Estimates, from a fitted model

# ML-estimated resistivity [μΩ-cm]; ML-estimated Debye temperature [K]; ML-estimated polycrystalline Young's modulus [GPa]
LuB2Ru2 = 40.3, 350, 193
Ti0.02Nb2.98Ge = 89, 310, 204
PrGe3Au = 46.1, 250, 93
Fe2Si2Nd = 82, 420, 182
NdCuSbO = 87, 260, 85
BaFe1.97Mo0.03P2 = 119, 400, 136
BaHo2Al9 = 43.4, 370, 112
Na1.8Mo6Se5.9Te0.1 = 125, 210, 51
HfSnS = 39.9, 320, 162
DyHg3 = 34.3, 140, 54
Ta17Se15 = 278, 240, 111
ZrVFe = 102, 330, 131
Pd0.9Au3.1 = 3.97, 190, 98
Er6SeS2 = 117, 240, 100
Ti1.87Fe0.13Si = 98, 520, 233
Fe7Si3 = 84, 560, 282
tetragonal Sn5N2 [P4/mbm, no. 127] = 93, 210, 68
Zr2SnPt2 = 91, 270, 173
Hg(CuPt)3 = 9.3, 250, 156
Fe2Nb3C = 100, 430, 282
Y6Ni0.8Co0.2Bi2 = 173, 210, 77
Ge3Rh = 102, 350, 147
GeHfPd = 286, 340, 205
La11Mg4F9 = 64, 250, 75
YAl0.5Si1.5 = 40.5, 420, 136
Mn2Ge = 227, 360, 136
La3Yb10Ge3Bi6As9 = 153, 190, 79
PdGa2 = 14.8, 250, 74
FeCd3 [Fm-3m] = 59, 220, 87
Al2Ir2O7 = 97, 540, 300
LuOs2.94Fe0.06C2 = 136, 320, 292
P3W2 = 95, 490, 295